Properties predicted by machine learning (not first-principles results)

Calculations on GaAl2Sb3 (Cc, no. 9) with ML-r2SCAN+rVV10 (remark: without LO-TO splitting) yield an ω_max(Γ) of 327 1/cm.
With ML-HSE06 with spin–orbit coupling, we obtain for the interface of In0.1875Al0.5Ga0.3125Sb with Ga0.625Al0.375Sb, coherently strained to (001)-oriented GaSb (remark: this method failed a lab check) a conduction band offset ΔE_c (positive if lower in the first layer) of -0.1 eV.